Surrogate-model predictions

We ran ML-HSE06 on a Be_i interstitial beside a Ge vacancy in hexagonal GeO2 and found that its binding energy of the +1 complex is 3.84 eV.
We ran surrogate HSE06 on one Na atom in place of a host Hf atom next to a vacancy on the Hf sublattice in monoclinic HfO2 (P21/c) and found that its energy gain upon Na_Hf(0) + v_Hf(0) → Na_Hf–v_Hf(0) is 1.56 eV.
When As_i [+3] in AlN (wurtzite) is calculated with surrogate HSE06, the migration enthalpy is 1.68 eV.
When O at an interstitial site in the first coordination shell of the Na interstitial in HfZrO4 (Pc) (an ordered alloy) is calculated with surrogate HSE06, the charge-neutral pair binding energy is 2.93 eV.
When a complex of an extra, interstitial Cr atom and a N interstitial in fluorite CeO2 is calculated with ML-estimated HSE06, the Fermi-level-dependent binding energy at mid-gap is 0.63 eV.
We ran estimated HSE06 on the N_O-Sr_Zn complex in InGaZnO4 (P2/m) (an ordered alloy) (remark: shallow levels aren't counted) and found that its transition level for +2/0 relative to the VBM is 1.16 eV.
When a single H interstitial and K at a site normally held by Ga on neighbouring sites in zinc-blende GaAs (F-43m) is calculated with ML-HSE06, the neutral binding energy is 2.02 eV.
When N on the Te sublattice and a single Na atom replacing Zn side by side in zinc-blende ZnTe is calculated with ML-HSE06, the binding energy (positive if they attract) (N_Te(-1) + Na_Zn(-1) → N_Te–Na_Zn(-2)) is 0.24 eV.
We ran surrogate HSE06 on the H interstitial next to the Sr-on-Si substitution in orthorhombic Si2N2O and found that its binding energy (positive if they attract) (Fermi level at mid-gap) is 3.07 eV.
When the interstitial Si atom carrying total charge +4 in BAs (F-43m) (zinc-blende) is calculated with ML-r2SCAN, the energy barrier for diffusion (excluding formation) is 2.53 eV.
We ran ML-HSE06 on O on N's site next to Zr on Ga's site in wurtzite GaN (remark: shallow levels aren't counted) and found that its E(+2/0) − E_VBM is 3.03 eV.
We ran estimated HSE06 on W on Zr's site next to interstitial Cu in monoclinic ZrO2 and found that its energy lowering upon pairing, W_Zr(0) + Cu_i(0) → W_Zr–Cu_i(0) is 0.7 eV.
When Sc on the Si sublattice directly beside Te occupying one Si site in 4H-SiC is calculated with ML-estimated HSE06, the charge-conserving binding energy for Sc_Si(-1) + Te_Si(+1) → Sc_Si–Te_Si(0) is 0.58 eV.
When a complex of B at a site normally held by Si and Li occupying one Si site at nearest-neighbour separation in low quartz (SiO2) is calculated with surrogate HSE06, the binding energy (positive if they attract) (between neutral defects) is 2.37 eV.
When Sb migration by the interstitial mechanism in WS2 (P63/mmc) (bulk 2H, charge -1) is calculated with estimated HSE06, the migration energy is 0.96 eV.
When the first-neighbour pair formed by substitutional Mg on the Ge site and Cl at an interstitial site in germanium is calculated with ML-estimated HSE06, the binding energy of the -1 complex is 1.22 eV.